Estimated by a model fitted to DFT

Task: estimate the surrogate HSE result for the vacancy–magnesium complex (Va_O–Mg_Sn) in alpha-stannous oxide.
Answer: E_b (energy cost of separating the pair) for Mg_Sn^0 + Va_O^0 → (Mg_Sn-Va_O)^0 0.72 eV

Task: estimate the surrogate HSE result for the beryllium–gold complex (Be_Si–Au_Si) in 3C-carborundum.
Answer: E_b (energy cost of separating the pair) for Au_Si^+ + Be_Si^0 → (Au_Si-Be_Si)^+ 0.6 eV